Machine-learning estimates, not calculations

ML-estimated r²SCAN+rVV10 gives a hexagonal YSi₂ (112̄0)/ZnSnF₆ (011̄2) junction (remark: this method failed a lab check: work of separation) a work of separation of 0.67 J/m².